ML estimates (not first-principles results):

monoclinic GeSb$_{5}$Zr$_{3}$ (001) surface in No. 6
functional: an ML model of the study of adsorption in HSE06+D4 (starting from r²SCAN's structures)
adsorption energy of S by HSE06+D4: -1.18 eV

orthorhombic AuNaSe (100) surface in No. 63
functional: ML-r2SCAN meta-GGA
ionization energy: 4.96 eV

Ge3Ir2S3 in R-3, Ba on S's site
functional: ML-HSE06 hybrid DFT
remark: further charges may be stable
transition level above valence band (0/-1): 0.48 eV

cubic Ag$_{3}$Mn$_{4}$O$_{12}$Sr in No. 204
functional: ML-r²SCAN+U
formation energy: -1.54 eV per atom

rhombohedral LaNi$_{9}$Pd$_{2}$ in No. 166, Ni diffusing interstitially, path: the easiest
functional: ML-r²SCAN on a learned potential's paths
migration barrier: 0.58 eV

tetragonal Co$_{4}$FeRh in No. 134
functional: ML-r2SCAN meta-GGA
shear modulus: 97 GPa

Cr$_{3}$Ge/6H-SiC (0001) interface
functional: ML-r²SCAN with HSE06 band edges
remark: this method failed a lab check
electron barrier: 0.88 eV

amorphous Si44La26Ca20Zr10 oxynitride with 50% N
functional: ML-r²SCAN+rVV10
remark: a learned potential made the glass
Young's modulus: 103 GPa